Crystal & Space group & Case & Theory & Remark & Result \\
\hline
P-MoCu2S4 & - & Ta substituting for Mo (Ta(Mo)) & ML-r²SCAN+rVV10 with HSE06 band edges & further charges may be stable & (0/-) level relative to the valence band maximum 0.57 eV \\
monoclinic P15S2 & Pc, #7 & - & ML-r²SCAN+D4 & - & E_form 0.01 eV atom⁻¹ \\
rhombohedral NaNO3(0001) covered by orthorhombic BaTiO3(010) & - & - & ML-r²SCAN+rVV10 & this method failed a lab check & work of interfacial separation 0.71 J/m2 \\
melt-quenched amorphous Al0.63Mg0.25Si0.12O1.44 & - & - & ML-hybrid DFT (HSE06) & a learned potential made the glass & predicted gap with tail states 5.08 eV \\
monoclinic Ge2SiP3 & C2/m, #12 & - & ML-hybrid DFT (HSE06) & - & ε_∞ 9.8 \\
Au(001) bonded to fluorite-type CaF2(110) & - & - & ML-r²SCAN+rVV10 & this method failed a lab check & work of separation (WoS) 0.49 J/m2 \\
tetragonal ScAgSiTe4 & I-4, #82 & temperature: 300 & ML-r²SCAN+rVV10 & - & average lattice thermal conductivity κ_L at 300 K without isotope scattering (Boltzmann transport equation, r2SCAN) 0.96 W/(m K) \\
monoclinic TiGaScZnO6 & P21/m, #11 & - & ML-DFT-PBEsol & - & predicted energy band gap 2.73 eV \\